Estimated by a model fitted to DFT

2H-WSe2 (space group P63/mmc), Li on W's site next to Mg on W's site
functional: estimated HSE06
binding energy for Fermi level at the valence band maximum (energy cost of separating the pair): 1.69 eV

InGaZnO4 (space group P2/m), Mn on In's site next to Si on Zn's site, an ordered alloy
functional: ML-estimated HSE06
binding energy for (Mn_In-Si_Zn)⁺² formed from Mn_In⁰ + Si_Zn⁺² (energy cost of separating the pair): 0.07 eV

hafnium zirconate (space group Pc), iodine at the oxygen position next to lanthanum at the hafnium position, atomically ordered alloy
functional: ML-predicted HSE06
binding energy for (I_O-La_Hf)⁺⁷ formed from I_O⁺⁵ + La_Hf⁺² (energy cost of separating the pair): 0.91 eV

boron nitride (space group F-43m), aluminum at the boron position next to lithium at the boron position
functional: surrogate HSE06
binding energy for (Al_B-Li_B)⁻² formed from Al_B⁰ + Li_B⁻² (energy cost of separating the pair): -0.24 eV

rutile titanium(IV) oxide (space group P4₂/mnm), silver at the titanium position next to an oxygen monovacancy
functional: surrogate HSE06
binding energy for neutral defects (energy cost of separating the pair): 5.21 eV

α-quartz silicon(IV) oxide (space group P3₂21), oxygen monovacancy next to the carbon interstitial
functional: surrogate HSE06
binding energy for (V_O-Cᵢ)⁺² formed from V_O⁰ + Cᵢ⁺² (energy cost of separating the pair): 2.53 eV

zincblende gallium monoarsenide, tungsten at the gallium position next to the cobalt interstitial
functional: ML-predicted HSE06
binding energy for neutral defects (energy cost of separating the pair): 0.76 eV

zincblende zinc monosulfide (space group F-43m), germanium at the zinc position next to the chromium interstitial
functional: ML-predicted HSE06
binding energy for (Ge_Zn-Crᵢ)⁺³ formed from Ge_Zn⁺² + Crᵢ⁺¹ (energy cost of separating the pair): -0.82 eV

bixbyite diindium trioxide, calcium at the indium position next to the fluorine interstitial
functional: ML-predicted HSE06
binding energy for neutral defects (energy cost of separating the pair): 0.84 eV

baddeleyite (zirconium(IV) oxide), nitrogen interstitial next to the sodium interstitial
functional: surrogate HSE06
binding energy for (Nᵢ-Naᵢ)⁰ formed from Nᵢ⁻¹ + Naᵢ⁺¹ (energy cost of separating the pair): 0.59 eV

4H-carborundum, rhenium at the silicon position next to scandium at the silicon position
functional: ML-HSE06
binding energy for neutral defects (energy cost of separating the pair): 2.07 eV

germanium-I, phosphorus on a lattice site next to a native germanium interstitial
functional: ML-estimated HSE06
binding energy for neutral defects (energy cost of separating the pair): 0.8 eV

hexagonal lanthanum sesquioxide (space group P-3m1), carbon at the oxygen position next to silicon at the lanthanum position
functional: ML-predicted HSE06
binding energy for (C_O-Si_La)⁰ formed from C_O⁻¹ + Si_La⁺¹ (energy cost of separating the pair): 1.34 eV

carbon (space group Fd-3m), native carbon interstitial next to the vanadium interstitial
functional: surrogate HSE06
binding energy for neutral defects (energy cost of separating the pair): 5.61 eV

rutile tin(IV) oxide, zinc at the tin position next to the manganese interstitial
functional: ML-predicted HSE06
binding energy for Fermi level in the middle of the gap (energy cost of separating the pair): 3.52 eV

rocksalt magnesium monoxide, phosphorus at the magnesium position next to the manganese interstitial
functional: ML-predicted HSE06
binding energy for (P_Mg-Mnᵢ)⁺⁶ formed from P_Mg⁺³ + Mnᵢ⁺³ (energy cost of separating the pair): -2.12 eV

CuAu-type InGaAs₂, calcium at the gallium position next to hafnium at the indium position, atomically ordered alloy
functional: ML-predicted HSE06
binding energy for (Ca_Ga-Hf_In)⁰ formed from Ca_Ga⁻¹ + Hf_In⁺¹ (energy cost of separating the pair): 0.32 eV

c-elemental silicon, silver on a lattice site next to a native silicon interstitial
functional: estimated HSE06
binding energy for (Ag_Si-Siᵢ)⁻¹ formed from Ag_Si⁻¹ + Siᵢ⁰ (energy cost of separating the pair): 2.84 eV

alpha-aluminum(III) oxide (space group R-3c), beryllium at the aluminum position next to an aluminum monovacancy
functional: ML-estimated HSE06
binding energy for (Be_Al-V_Al)⁺¹ formed from Be_Al⁰ + V_Al⁺¹ (energy cost of separating the pair): 1.05 eV

polar orthorhombic hafnium(IV) oxide (space group Pca2₁), tin at the hafnium position next to zirconium at the hafnium position
functional: ML-estimated HSE06
binding energy for (Sn_Hf-Zr_Hf)⁰ formed from Sn_Hf⁰ + Zr_Hf⁰ (energy cost of separating the pair): 0 eV

beta-trisilicon tetranitride, bromine at the nitrogen position next to titanium at the silicon position
functional: ML-predicted HSE06
binding energy for (Br_N-Ti_Si)⁺¹ formed from Br_N⁺¹ + Ti_Si⁰ (energy cost of separating the pair): 1.7 eV

β-Ga2O3 (space group C2/m), C on Ga's site next to Si on Ga's site
functional: ML-estimated HSE06
binding energy for (C_Ga-Si_Ga)⁰ formed from C_Ga⁺¹ + Si_Ga⁺¹ + 2 e⁻ (energy cost of separating the pair): 0.33 eV

B4 zinc monoxide, arsenic at the oxygen position next to lithium at the zinc position
functional: ML-HSE06
binding energy for (As_O-Li_Zn)⁻¹ formed from As_O⁰ + Li_Zn⁻¹ (energy cost of separating the pair): 0.42 eV

wurtzite aluminium nitride (space group P6₃mc), antimony at the aluminum position next to silicon at the aluminum position
functional: ML-HSE06
binding energy for neutral defects (energy cost of separating the pair): 1.03 eV

hafnium(IV) silicate (space group I4₁/amd), sulfur at the oxygen position next to the carbon interstitial
functional: surrogate HSE06
binding energy for (S_O-Cᵢ)⁰ formed from S_O⁰ + Cᵢ⁰ (energy cost of separating the pair): 0.92 eV

wurtzite gallium mononitride, magnesium at the gallium position next to yttrium at the gallium position
functional: ML-HSE06
binding energy for neutral defects (energy cost of separating the pair): 0.08 eV

wurtzite beryllium monoxide, silver at the beryllium position next to the copper interstitial
functional: ML-estimated HSE06
binding energy for (Ag_Be-Cuᵢ)⁻⁴ formed from Ag_Be⁻¹ + Cuᵢ⁻² + e⁻ (energy cost of separating the pair): 0.43 eV

zincblende gallium monophosphide (space group F-43m), oxygen at the phosphorus position next to the nickel interstitial
functional: surrogate HSE06
binding energy for Fermi level in the middle of the gap (energy cost of separating the pair): 0.56 eV

ZB indium monophosphide, carbon at the indium position next to tin at the indium position
functional: ML-predicted HSE06
binding energy for neutral defects (energy cost of separating the pair): 0.53 eV

2H-moly disulfide, iron at the molybdenum position next to oxygen at the sulfur position
functional: ML-estimated HSE06
binding energy for (Fe_Mo-O_S)⁰ formed from Fe_Mo⁰ + O_S⁰ (energy cost of separating the pair): 0.01 eV